Machine-learning estimates, not calculations

When Sn on Hf's site next to interstitial C in monoclinic HfO2 in P21/c is calculated with surrogate HSE06 (remark: shallow levels aren't counted), the (+/2+) CTL above the VBM is 2.96 eV.